Properties predicted by machine learning for real and hypothetical materials.

ZrAg6Hg6 (Immm) by ML-DFT (r2SCAN) → plasma energy ħω_p 4.2 eV
Sn(100) deposited on BaSO4(100) by ML-r2SCAN+rVV10 (remark: this method failed a lab check) → work of separation W_sep 0.3 J m-2
amorphous Al44Si37Mg19 oxide by ML-hybrid DFT (HSE06) (remark: a learned potential made the glass) → estimated E_gap (incl. tail states) 5.4 eV
tetragonal Ti3SiO6 (P4/nmm), V_O migration, ion charge: -2, path: the easiest by ML-r2SCAN on a learned potential's paths → activation barrier for hopping 1.1 eV
amorphous Mo73W27 oxide by ML-r2SCAN+rVV10 (remark: a learned potential made the glass) → elastic modulus 38 GPa
tetragonal HfMo2 (I4/mmm) by ML-DFT (r2SCAN) → G 75 GPa
potassium tetrasilicate wadeite, at 300 K by ML-DFT (r2SCAN) → isotope-pure lattice thermal conductivity (LTC) 5 W/(m·K)
Ca2CdSe3 (P3m1), Se on Ca's site by ML-r2SCAN+rVV10 with HSE06 band edges (remark: further charges may be stable) → trap level E_t − E_v (0/−) 1.7 eV
NiSnSe (P213) by ML-DFT (r2SCAN) → formation energy per atom -0.3 eV per atom
junction between GaAsSb (Sb fraction 0.0625) and SiGe (Ge fraction 0.03125) (substrate: InP(001)) by ML-HSE06 + SOC (remark: this method failed a lab check) → ΔE_v (GaAs0.9375Sb0.0625 relative to Si0.96875Ge0.03125) 0.1 eV
monoclinic Li6Ti6NbCr2S18 (P2_1/c) by ML-DFT (r2SCAN) → formation energy per atom -1.5 eV per atom
trigonal KSbTeO6 (P312) by ML-DFT (r2SCAN) → static relative permittivity 7
stack with a mixed oxide of cesium (50%) and lutetium (50%) between amorphous SiO2 and amorphous HfO2 at a coverage of 10.9×10¹⁴ cations/cm² by ML-DFT (r2SCAN) (remark: a learned potential made the glass; this method failed a lab check; the HfO2 is largely crystalline) → ΔV_th -1.09 V
Ba2SrGa (P4/mmm), (110) surface by ML-DFT (r2SCAN) → work function Φ 2.4 eV
orthorhombic silver titanyl phosphate (Pna2_1) by ML-DFT (r2SCAN) → formation energy per atom -2.4 eV per atom
hexagonal WC(10-10) on a cubic Sr3SnO(100) substrate by ML-r2SCAN+rVV10 (remark: this method failed a lab check) → work of separation W_sep 2.2 J m-2